formula & space group & method & remark & top zone-centre optical mode [cm-1] \\
\hline
tetragonal Sr2SeO5 & #107 & ML-r2SCAN & without LO-TO splitting & 840 \\
monoclinic AgSrVSe4 & #14 & ML-r2SCAN & without LO-TO splitting & 365 \\
Hf3O3As2 & Cmc21 & ML-r2SCAN & without LO-TO splitting & 643 \\
La2GaAlO6 & R-3 & ML-r²SCAN+U & without LO-TO splitting & 747 \\
Nd3(BSe3)2Br3 & Imm2 & ML-r²SCAN+U & without LO-TO splitting & 778 \\
Er2CuFe4O10 & Pmmn & ML-r2SCAN & without LO-TO splitting & 696 \\
monoclinic RaSn(OH)6 & #14 & ML-r2SCAN & without LO-TO splitting & 3775 \\
monoclinic LiBiS2 & #7 & ML-r2SCAN & without LO-TO splitting & 337 \\
orthorhombic Sc3GaS6 & #58 & ML-r2SCAN & without LO-TO splitting & 410 \\
tetragonal RbBe4P3 & #123 & ML-HSE06 & without LO-TO splitting & 639 \\
hexagonal K2Rb3Nd3Te7 & #194 & ML-r²SCAN+rVV10 & without LO-TO splitting & 161 \\
Na4PbSi2S6 & C2 & ML-r²SCAN+rVV10 & without LO-TO splitting & 584 \\
MgCdSeS & Pna21 & ML-r2SCAN & without LO-TO splitting & 330 \\
tetragonal Mg4Rh5Ir & #123 & ML-r2SCAN & without LO-TO splitting & 311 \\
tetragonal Sc2Ti2O5S2 & #139 & ML-r²SCANh & without LO-TO splitting & 874 \\
tetragonal BaMnPF & #129 & ML-r2SCAN & without LO-TO splitting & 314 \\